{"compound": "Ac3Tb6Ta3OsO24", "space_group": "P-1", "method": "ML-r²SCAN", "cohesive energy (E_coh) [eV atom⁻¹]": 7.1}
{"compound": "PdCoW", "space_group": "P3m1", "method": "ML-r²SCAN", "cohesive energy (E_coh) [eV atom⁻¹]": 5.6}
{"compound": "Pr26Hg(O2)27", "space_group": "I4/mmm", "method": "ML-r²SCAN", "cohesive energy (E_coh) [eV atom⁻¹]": 6.2}
{"compound": "Hf6AsN4", "space_group": "P-3", "method": "ML-r²SCAN", "cohesive energy (E_coh) [eV atom⁻¹]": 7.1}
{"compound": "MgHfIrPt", "space_group": "I-4m2", "method": "ML-r²SCAN", "cohesive energy (E_coh) [eV atom⁻¹]": 6.2}
{"compound": "Y2Ti8SeSN4", "space_group": "Cmcm", "method": "ML-r²SCAN", "cohesive energy (E_coh) [eV atom⁻¹]": 5.9}
{"compound": "FeZnGa", "space_group": "P-3m1", "method": "ML-r²SCAN", "cohesive energy (E_coh) [eV atom⁻¹]": 3.0}
{"compound": "Ba6Sn10AsPd13Au3", "space_group": "I-4m2", "method": "ML-r2SCAN+rVV10", "cohesive energy (E_coh) [eV atom⁻¹]": 4.4}
{"compound": "TaTi2Al2GeP2", "space_group": "P4/mmm", "method": "ML-r²SCAN", "cohesive energy (E_coh) [eV atom⁻¹]": 5.0}
{"compound": "C14H12Cl2N2", "space_group": "P2_1/c", "method": "ML-r2SCAN+rVV10", "cohesive energy (E_coh) [eV atom⁻¹]": 5.0}
{"compound": "Ni5Cu3", "space_group": "Pbam", "method": "ML-r²SCAN", "cohesive energy (E_coh) [eV atom⁻¹]": 4.3}
{"compound": "Zr3Bi2Se", "space_group": "Immm", "method": "ML-r²SCAN", "cohesive energy (E_coh) [eV atom⁻¹]": 4.7}